1. Ca$_2$InGeN (P2$_1$/m, monoclinic), 300 K: ML-r2SCAN heat-capacity-weighted anharmonic phonon linewidth as a percentage of frequency 2.63